## TaAg2Se4 (P-42m, tetragonal)
ML-r2SCAN+rVV10 results
elastic constant C66: 7.0 GPa

## AgPd3Zr8 (P-1, triclinic)
ML-r2SCAN results
elastic constant C66: 45.4 GPa

## Cu2SrBaC2F2 (P4mm, tetragonal)
ML-r2SCAN results
elastic constant C66: 33.7 GPa

## IrTe2 (P-1, triclinic)
ML-r2SCAN+rVV10 results
elastic constant C66: 34.9 GPa

## Li8Zn4Si3W (Cmmm, orthorhombic)
ML-r2SCAN results
elastic constant C66: 50.4 GPa

## Cu2Pd2V (C2/m, monoclinic)
ML-r2SCAN results
elastic constant C66: 105.1 GPa

## AlCa3Ge3 (Imm2, orthorhombic)
ML-r2SCAN results
elastic constant C66: 43.6 GPa

## Cu2Gd4O (I4/mmm, tetragonal)
ML-r2SCAN results
elastic constant C66: 34.3 GPa

## AlNiHf (Pnma, orthorhombic)
ML-r2SCAN results
elastic constant C66: 73.5 GPa

## Pd2RhSi (Fmmm)
ML-r2SCAN results
elastic constant C66: 69.9 GPa

## Pd9Sn2MnSc2 (I-4, tetragonal)
ML-r2SCAN results
elastic constant C66: 57.7 GPa

## InPdZr2 (P4/mmm, tetragonal)
ML-r2SCAN results
elastic constant C66: 44.7 GPa

## AuSrN3 (C2/m, monoclinic)
ML-r2SCAN results
elastic constant C66: 11.1 GPa

## VBa2OCl6 (Cc, monoclinic)
ML-r2SCAN+U and HSE06 results
elastic constant C66: 15.4 GPa

## Cu2GaBO4 (I-4)
ML-r2SCAN results
elastic constant C66: 62.4 GPa

## O14Cl18S2I4N2 (P-1, triclinic)
ML-r2SCAN+rVV10 results
elastic constant C66: 5.3 GPa

## V2Sb3Te10WSe (Cc)
ML-r2SCAN+rVV10 results
elastic constant C66: 21.4 GPa

## Co2ScP2 (I4/mmm, tetragonal)
ML-r2SCAN results
elastic constant C66: 100.7 GPa

## CuAlSn2P4 (I-4)
ML-r2SCAN+rVV10 results
elastic constant C66: 58.9 GPa

## Sn2PdLa2 (P4/mbm, tetragonal)
ML-r2SCAN results
elastic constant C66: 35.8 GPa

## Al5Te3C3 (P42/nmc)
ML-r2SCAN+rVV10 results
elastic constant C66: 52.4 GPa

## Ag5Cu4Ni (P-4m2, tetragonal)
ML-r2SCAN results
elastic constant C66: 40.7 GPa

## NdAu2Cu (Pnma)
ML-r2SCAN results
elastic constant C66: 28.1 GPa

## PtZn21Zr4Ce2Ca (Cmcm, orthorhombic)
ML-r2SCAN results
elastic constant C66: 53.3 GPa

## Mn3K2O7 (P-1, triclinic)
ML-r2SCAN+U results
elastic constant C66: 42.2 GPa

## Al2GaAgSr (Imm2, orthorhombic)
ML-r2SCAN results
elastic constant C66: 30.9 GPa

## TiTe5 (Cmmm, orthorhombic)
ML-r2SCAN results
elastic constant C66: 10.7 GPa

## Sc2PdGe2 (C2/m)
ML-r2SCAN results
elastic constant C66: 55.2 GPa

## Al4CuNiBa2 (Amm2, orthorhombic)
ML-r2SCAN results
elastic constant C66: 51.9 GPa

## Sn2Hf2Eu (C2/m, monoclinic)
ML-r2SCAN results
elastic constant C66: 46.0 GPa

## Nd4SrSe7 (Pmn2_1, orthorhombic)
ML-r2SCAN results
elastic constant C66: 31.8 GPa

## WInSi3 (P2_1/m, monoclinic)
ML-r2SCAN results
elastic constant C66: 82.9 GPa